| Crystal | Space group | System | Theory | Surface formation energy [J/m2] |
|---|---|---|---|---|
| tetragonal BaNi<sub>2</sub> | I4<sub>1</sub>/amd, #141 | (312) slab | ML-r2SCAN | 0.6 |